Provenance: each value below was estimated by a machine-learned model emulating the named method, and none was calculated or measured. Some random noise has been added.

Within the ML-HSE06 approximation, the defect-pair binding energy for a single Ge atom replacing La and Al occupying one La site on neighbouring sites in hexagonal La2O3 (remark: all defects neutral) takes the value 0.9 eV.
For reference, the ML-HSE06 neutral-pair binding energy for one Te atom in place of a host O atom immediately neighbouring the O vacancy in rutile SnO2 is about 1.65 eV.
The short answer is that the ML-HSE06 defect-pair binding energy for interstitial Al and Au substituting for Sn side by side in SnO2 (remark: all defects neutral) is 3.7 eV.
Next is the Cl_i defect next to Ni on the Zn sublattice in ZnS (F-43m) (remark: all defects neutral), where ML-HSE06 puts the pair binding energy at 3.22 eV.
Estimated pair dissociation energy (energy needed to split the neutral pair into isolated neutral defects) for the nearest-neighbour pair of substitutional Mg on the Cd site and the Au interstitial in CdTe (F-43m) (ML-HSE06): about 0.5 eV.
Method: ML-HSE06; property: pair binding strength (energy by which the neutral pair lies below its separate neutral constituents); structure: one Pd atom in an interstitial position and interstitial Al in adjacent positions in the quartz-type GeO2 lattice; value: 1.6 eV.
Checked the ML-HSE06 pairwise binding energy for a vacant As site and a vacancy on the As sublattice side by side in zinc-blende AlAs (remark: all defects neutral) and got 1.6 eV.
Density functional theory with ML-HSE06 puts the pair dissociation energy (energy needed to split the neutral pair into isolated neutral defects) for the product of one Mn atom in an interstitial position falling into the Zn monovacancy in zinc-blende ZnTe at 4.02 eV.
What does ML-HSE06 give for the binding energy (drop in energy from two distant neutral defects to one neutral pair) of the 1NN complex of Pd at a site normally held by W with Re substituting for W in WS2 (P63/mmc)? about 1.1 eV.
Here the binding energy (cost of moving the two defects far apart, all species neutral) for the nearest-neighbour pair of the Nb_Ga substitutional defect and one Mg atom in place of a host Ga atom in GaP (F-43m) is given by ML-HSE06 as 2.3 eV.
With ML-HSE06, the neutral-pair binding energy for the B_i defect adjacent to C occupying one Si site in hafnon, HfSiO4 is 4.1 eV.
For a single Fe interstitial adjacent to the Ti_i defect in In0.5Ga0.5As, with In and Ga in alternate (001) planes (the real alloy is mostly random), ML-HSE06 gives the pair binding strength (energy by which the neutral pair lies below its separate neutral constituents) as 1.5 eV.
Based on ML-HSE06, the neutral-state binding energy for substitutional As on the O site paired with an interstitial Cl atom at nearest-neighbour distance in ZrSiO4 (I41/amd) is estimated at 2.96 eV.
The complex binding energy (sum of the two neutral formation energies minus that of the neutral pair) for the first-neighbour pair formed by a single Ag interstitial and As at a site normally held by Ga in β-Ga2O3, according to ML-HSE06, is about 0.34 eV.
Method: ML-HSE06; property: binding energy (separated minus paired, all defects neutral); structure: the F-on-S substitution and a single S vacancy on neighbouring sites in ZnS (F-43m); value: 1.2 eV.
For the Ru interstitial adjacent to interstitial Mo in SnO, the neutral-pair binding energy at the ML-HSE06 level of theory is 0.6 eV.
As for the first-neighbour pair formed by a single Br atom replacing O and substitutional Se on the O site in MgO, the neutral-pair binding energy with ML-HSE06 comes out at -0.03 eV.
For a complex of one Ag atom in an interstitial position and the F interstitial at nearest-neighbour separation in cubic BN, ML-HSE06 gives the pair binding energy (energy of the isolated neutral defects minus that of the neutral pair) as 3.9 eV.
